## NdTaO4 (space group P2/c), at 300 K
ML-r2SCAN results
lattice thermal conductivity at a grain size of 100 nm: 5.0 W/mK